Machine-learning estimates for real and hypothetical materials (not calculations).

an ML model of the study of adsorption in HSE06 (starting from r²SCAN's structures) run on InMg₂ (space group Pmmn, no. 59), (1 1 0) facet finished: adsorption energy of O by HSE06 = -1.45 eV
ML-r²SCAN run on FePt₂ (space group I4/mmm, no. 139), (1 1 0) facet finished: adsorption energy of H by r2SCAN = -0.47 eV
ML-RPBE run on Pd₈Sn₃ (space group C2/m, no. 12), (1 1 3̄) facet finished: adsorption energy of S by RPBE = -0.83 eV
an ML model of the study of adsorption in HSE06+D4 (starting from r²SCAN's structures) run on CaTcB4 (space group Cmmm), (010) surface finished: adsorption energy of O by HSE06+D4 = -1.82 eV
ML-RPBE run on As₆Pd₂₀Sc₃ (space group Fm3̄m, no. 225), (1 1 1) facet finished: adsorption energy of OH by RPBE = -0.32 eV
ML-r²SCAN run on GaGeO₂ (space group P2/c, no. 13), (1 0 0) facet finished: adsorption energy of H by r2SCAN = 0.31 eV
ML-r²SCAN run on Co6N (space group P-31m), (2-1-11) surface finished: adsorption energy of Cl by r2SCAN = -1.56 eV
ML-RPBE run on Co₂LaNSn (space group Cmcm, no. 63), (1 3 1) facet finished: adsorption energy of H by RPBE = -0.71 eV
an ML model of the study of adsorption in HSE06 (starting from r²SCAN's structures) run on Mg2As8SeS3 (space group P1), (1-10) surface finished: adsorption energy of CO by HSE06 = -0.30 eV
ML-BEEF-vdW, on RPBE's structures run on CrV₇ (space group I4/mmm, no. 139), (1 1 2) facet finished: adsorption energy of OH by BEEF-vdW = -1.91 eV
ML-r²SCAN run on AuSi (space group Pnma, no. 62), (0 1 1) facet finished: adsorption energy of CH3 by r2SCAN = -0.17 eV
an ML model of the study of adsorption in HSE06+D4 (starting from r²SCAN's structures) run on Ti3MoPt2 (space group P-3m1), (01-12) surface finished: adsorption energy of H by HSE06+D4 = -1.28 eV
ML-RPBE run on AlCoFe₇Sn (space group Pmm2, no. 25), (0 0 1) facet finished: adsorption energy of H by RPBE = -0.35 eV
ML-RPBE run on MnS₂Th₂V (space group P4/nmm, no. 129), (0 0 1) facet finished: adsorption energy of O by RPBE = -1.27 eV
ML-RPBE run on Mg₂P₂Sr (space group P3̄m1, no. 164), (112̄0) facet finished: adsorption energy of OH by RPBE = -0.45 eV
ML-r²SCAN run on Mg3RhGa4 (space group F-43m), (210) surface finished: adsorption energy of NH3 by r2SCAN = -0.89 eV
an ML model of the study of adsorption in HSE06+D4 (starting from r²SCAN's structures) run on IrSbTe₄ (space group Pc, no. 7), (0 1 0) facet finished: adsorption energy of H by HSE06+D4 = -0.17 eV
ML-BEEF-vdW, on RPBE's structures run on LaO₃Y (space group R3̄c, no. 167), (101̄4) facet finished: adsorption energy of H by BEEF-vdW = 0.68 eV
ML-r²SCAN run on Li₂Mn₃Ti₁₄Zn₁₃ (space group Amm2, no. 38), (1 0 2) facet finished: adsorption energy of H by r2SCAN = -1.18 eV
ML-r²SCAN run on Hf4Ir3Pd (space group Pm), (010) surface finished: adsorption energy of Cl by r2SCAN = -2.53 eV
ML-RPBE run on La2RhSi3 (space group Imm2), (112) surface finished: adsorption energy of N by RPBE = -0.87 eV
ML-r²SCAN run on Bi₄CaHf₃ (space group Fmmm, no. 69), (0 0 1) facet finished: adsorption energy of H by r2SCAN = -0.07 eV
ML-r²SCAN run on Ge₄Hf₁₅ (space group I4̄3d, no. 220), (1 1 0) facet finished: adsorption energy of NH3 by r2SCAN = -1.33 eV
ML-r²SCAN run on As₃Ga₄Ge (space group I4̄2m, no. 121), (0 0 1) facet finished: adsorption energy of H by r2SCAN = -0.43 eV
an ML model of the study of adsorption in HSE06 (starting from r²SCAN's structures) run on Ca₃MnP₃ (space group Cm, no. 8), (0 1 0) facet finished: adsorption energy of CO by HSE06 = -0.95 eV
ML-RPBE run on Sb2TeS2 (space group R3m), (11-23) surface finished: adsorption energy of H by RPBE = 0.65 eV
ML-RPBE run on ZrIrIn (space group P-62m), (11-21) surface finished: adsorption energy of C by RPBE = 2.21 eV
ML-RPBE run on Cr₃Ge₂Pt₃Sn (space group R3m, no. 160), (112̄3) facet finished: adsorption energy of C by RPBE = 2.76 eV
ML-RPBE run on CuHY (space group P4/nmm, no. 129), (1 1 3) facet finished: adsorption energy of H by RPBE = -0.62 eV
ML-RPBE run on Cr₄ScTi (space group C2/m, no. 12), (1 0 0) facet finished: adsorption energy of H by RPBE = -0.81 eV
ML-r²SCAN run on FeMgSr (space group P1, no. 1), (1 1 0) facet finished: adsorption energy of CH3 by r2SCAN = 0.10 eV
ML-RPBE run on Ca₂GeNi₃ (space group P6₃/mmc, no. 194), (0001) facet finished: adsorption energy of CO by RPBE = -2.11 eV